Estimated by a model fitted to DFT

ML-HSE06 run on monoclinic HfO2 (space group P21/c), interstitial Na next to an O interstitial finished: Fermi-level-dependent binding energy at the conduction band's bottom = 0.59 eV